Formula, System, Method, Remark, Result
ZrNi₂Ga/6H-SiC (0001) contact, -, ML-r2SCAN with HSE06 band edges, this method failed a lab check, n-type SBH 0.81 eV
face-centered cubic Ru, dilute Co solute, ML-DFT (r2SCAN), -, solution enthalpy referenced to the pure solute element 0.51 eV